Estimates for ideal, clean interfaces

With estimated r²SCAN+rVV10, we obtain for K(110) on a Sr₂TiO₄(001) (K2NiF4 structure) substrate (remark: this method failed a lab check: a work of adhesion's change between two substrates) a work of separation of 0.31 J m-2. With estimated r²SCAN+rVV10, we obtain for P21/m Ir4Si5(001) on P212121 BaSiO3(001) (remark: this method failed a lab check: work of separation) a work of separation of 1.11 J m-2. With estimated r²SCAN+rVV10, we obtain for orthorhombic NiGe(101)/trigonal La₂O₃(0001) (remark: this method failed a lab check: work of separation) a work of separation of 1.05 J m-2. With estimated r²SCAN+rVV10, we obtain for TaN(101̄1) [P6̄2m]/bcc Ra(110) a work of separation of 1.39 J m-2. With estimated r²SCAN+rVV10, we obtain for cubic YZn(100)/trigonal SiO₂(011̄1) (remark: this method failed a lab check: work of separation) a work of separation of 2.62 J m-2. With estimated r²SCAN+rVV10, we obtain for cubic ZrIr₃(111)/hcp Lu(0001) a work of separation of 4.55 J m-2. With estimated r²SCAN+rVV10, we obtain for cubic YP(100)/monoclinic As₂Te₃(001) (remark: this method failed a lab check: work of separation) a work of separation of 0.59 J m-2. With estimated r²SCAN+rVV10, we obtain for cubic Cu₃Au(111)/cubic YIr₂(111) a work of separation of 3.29 J m-2. Calculations on orthorhombic TlAgTe(001)/orthorhombic AlTaO₄(010) with estimated r²SCAN+rVV10 yield a work of separation of 0.65 J m-2. With estimated r²SCAN+rVV10, we obtain for hexagonal CdSe(112̄0)/spinel MgSc₂S₄(110) a work of separation of 0.62 J m-2. Calculations on rhombohedral B₆P(101̄1)/monoclinic HfS₃(001) with estimated r²SCAN+rVV10 yield a work of separation of 1.51 J m-2. With estimated r²SCAN+rVV10, we obtain for tetragonal Ta₅Ge₃(110)/cubic V₃Si(100) a work of separation of 4.45 J m-2.